Surrogate-model predictions

formula	method	remark	work of separation [J m-2]
P4/mmm MnAl (001) on top of R3m Ga3PO7 (11-20)	ML-predicted r2SCAN+rVV10	this method failed a lab check: work of separation	2.82
Pm-3m Ti3InN(100) on P63/mmc ZrNi3(10-10)	ML-predicted r2SCAN+rVV10	-	3.99
Pm-3m PrCd(100) on F-43m CuBr(110)	ML-predicted r2SCAN+rVV10	this method failed a lab check: work of separation	1.94
Fm-3m Cu (110) on top of Pa-3 PtAs2 (110)	ML-predicted r2SCAN+rVV10	this method failed a lab check: work of separation	2.53
Cmcm LaRh (001) on top of Fm-3m Cu (110)	ML-predicted r2SCAN+rVV10	-	2.71
Fm-3m SrS (100) on top of Pm-3m Na3OCl (110)	ML-predicted r2SCAN+rVV10	-	0.53
Fm-3m ThSe (100) on top of Pm-3m KZnF3 (110)	ML-predicted r2SCAN+rVV10	this method failed a lab check: work of separation	1.07
Pm-3n Nb3Sn (110) on top of P6_3/mmc Mg (0001)	ML-predicted r2SCAN+rVV10	-	2.62